Approximate values: calculated results with some random noise added.

The (0/−) charge transition level above the VBM that approximate r2SCAN meta-GGA assigns to fluorine in an interstitial position in InGaZnO₄ (P2/m, ordered alloy structure) (remark: F_i can rearrange into a lower defect) is about 0.0 eV.
The approximate HSE06 hybrid DFT result for the (+/0) charge transition level above the VBM of an aluminum substitutional on silicon neighboring an aluminum substitutional on silicon in HfSiO₄ (I4₁/amd) (remark: the host may rearrange around Al_Si–Al_Si(+1)) is 0.3 eV.
Approximate r2SCAN meta-GGA predicts the (−/3−) charge transition level above the VBM for an aluminum substitutional on hafnium neighboring a barium substitutional on hafnium in monoclinic HfO₂ (P2₁/c) (remark: the host may rearrange around Al_Hf–Ba_Hf(-1)) to be 1.43 eV.
The (−/2−) charge transition level above the VBM obtained with approximate r2SCAN meta-GGA for a boron substitutional on silicon neighboring a germanium vacancy in zinc-blende SiGe (ordered alloy structure) (remark: B_Si–v_Ge(-1) can rearrange into a lower defect; B_Si–v_Ge(-2) can rearrange into a lower defect) is about 0.90 eV.
Property: (0/2−) charge transition level above the VBM; system: a magnesium substitutional on hafnium neighboring a tin substitutional on hafnium in monoclinic HfO₂; approximate HSE06 hybrid DFT value: about 1.94 eV.
For a lanthanum substitutional on aluminum neighboring a zinc substitutional on aluminum in α-Al₂O₃ (remark: the host may rearrange around La_Al–Zn_Al(+2)), the (2+/+) charge transition level above the VBM at the approximate r2SCAN meta-GGA level of theory is about 0.2 eV.
Result for Cl on O's site next to Ta on Zr's site in monoclinic ZrO2 (P21/c), approximate r2SCAN meta-GGA level, (+/0) charge transition level above the VBM: about 3.73 eV.
In approximate r2SCAN meta-GGA, the (0/−) charge transition level above the VBM associated with a lithium substitutional on zinc neighboring an indium vacancy in InGaZnO₄ (P2/m, ordered alloy structure) (remark: Li_Zn–v_In(0) can rearrange into a lower defect; the host may rearrange around Li_Zn–v_In(0); the host may rearrange around Li_Zn–v_In(-1); Li_Zn–v_In can rearrange into a lower defect) is 0.70 eV.
Result for a titanium substitutional on aluminum in alpha-Al₂O₃ (R-3c), approximate HSE06 hybrid DFT level, (+/0) charge transition level above the VBM: 4.0 eV.
For a system consisting of carbon on a lattice site neighboring carbon on a lattice site in diamond-cubic Ge, the approximate HSE06 hybrid DFT (0/−) charge transition level above the VBM is 0.31 eV.
According to approximate PBE0, the (−/2−) charge transition level above the VBM for a beryllium substitutional on aluminum neighboring a lithium substitutional on aluminum in wurtzite AlN (P6₃mc) equals 1.83 eV.
For a zirconium substitutional on scandium neighboring a zirconium substitutional on scandium in cubic Sc₂O₃, the approximate r2SCAN meta-GGA (−/2−) charge transition level above the VBM is about 4.5 eV.
Approximate PBE0 (6+/4+) charge transition level above the VBM for an aluminum substitutional on gallium neighboring a sulfur substitutional on oxygen in monoclinic Ga₂O₃ (remark: Al_Ga–S_O(+6) can rearrange into a lower defect; Al_Ga–S_O(+6) may not be converged; the host may rearrange around Al_Ga–S_O(+4); the host may rearrange around Al_Ga–S_O(+6)): 0.70 eV.
